1. Ca1 O8 S2 Zn1 (P-3m1): ML-HSE06 predicted band gap 6.6 eV
2. Ag1 As2 C1 N4 (Fmm2): ML-HSE06 predicted band gap 0.1 eV
3. Cs1 O4 Sb1 Sr1 (P21/m): ML-HSE06 predicted band gap 4.5 eV
4. Cu1 F7 Fe1 Li2 (Cc): ML-HSE06 predicted band gap 4.2 eV
5. Hf1 N6 P2 Ra2 (R-3m): ML-HSE06 predicted band gap 2.4 eV
6. Ge1 In2 Mg1 N4 (I-42m): ML-DD-r2SCANH with spin-orbit coupling predicted band gap 2.3 eV
7. K2Ba3Nb2Mo2O13 (Amm2): ML-HSE06 predicted band gap 0.5 eV
8. C4H10I4MoO2 (Cc): ML-HSE06 predicted band gap 1.4 eV